Machine-learning estimates, not calculations

| formula | theory | remark | result |
|---|---|---|---|
| Pmmn Cu3Al(100) on P4/mmm CuAu(101) | ML-r2SCAN+rVV10 | - | work of separation (WoS) 3 J m⁻² |
| CoAl (110) bonded to C-ended W2C (110) | ML-r2SCAN+rVV10 | this method has passed no lab check, and failed one on pairs that react | interfacial cleavage energy 3.2 J m⁻² |
| CuAlTe2 (001)/PbF2 (110) | ML-r2SCAN+rVV10 | - | work of separation (WoS) 0.3 J m⁻² |
| Nb5Ge3 (110)/t-ZrO2 (100) | ML-r2SCAN+rVV10 | this method failed a lab check: work of separation | work of separation (WoS) 2.2 J m⁻² |